{"compound": "In0.375Ga0.625As0.125Sb0.875/In0.4375Al0.5625As0.625P0.375 heterostructure (substrate: InP(001))", "method": "ML-HSE06+SOC", "remark": "this method failed a lab check", "conduction band discontinuity ΔEc (positive if higher in In0.4375Al0.5625As0.625P0.375) [eV]": 0.16}
{"compound": "InAlSb (In content 25%)/InGaSb (In content 12.5%) heterostructure (substrate: InP(001))", "method": "ML-HSE06+SOC", "remark": "this method failed a lab check", "conduction band discontinuity ΔEc (positive if higher in In0.125Ga0.875Sb) [eV]": -0.05}
{"compound": "InAlSb (In content 31.25%)/InAs heterostructure (substrate: Al0.625Ga0.375Sb(001))", "method": "ML-HSE06+SOC", "remark": "this method failed a lab check", "conduction band discontinuity ΔEc (positive if higher in InAs) [eV]": -1.46}
{"compound": "GaAs/In0.125Al0.875As on Si0.0625Ge0.9375(110)", "method": "ML-HSE06+SOC", "remark": "this method failed a lab check", "conduction band discontinuity ΔEc (positive if higher in In0.125Al0.875As) [eV]": 0.05}
{"compound": "InAs0.6875P0.3125/In0.125Al0.1875Ga0.6875As on InAs0.875P0.125(001)", "method": "ML-HSE06+SOC", "remark": "this method failed a lab check", "conduction band discontinuity ΔEc (positive if higher in In0.125Al0.1875Ga0.6875As) [eV]": 0.21}
{"compound": "Cd0.75Mg0.25Te/Cd0.25Mg0.75Te on InSb(110)", "method": "ML-HSE06+SOC", "remark": "this method failed a lab check", "conduction band discontinuity ΔEc (positive if higher in Cd0.25Mg0.75Te) [eV]": 0.46}
{"compound": "GaAsP (P content 18.75%)/MgSSe (Se content 50%) heterostructure (substrate: AlP0.625Sb0.375(001))", "method": "ML-HSE06+SOC", "remark": "this method failed a lab check", "conduction band discontinuity ΔEc (positive if higher in MgS0.5Se0.5) [eV]": 0.48}
{"compound": "AlP/AlGaAs (Al content 56.25%) heterostructure (substrate: Al0.6875Ga0.3125P(110))", "method": "ML-HSE06+SOC", "remark": "this method failed a lab check", "conduction band discontinuity ΔEc (positive if higher in Al0.5625Ga0.4375As) [eV]": 0.21}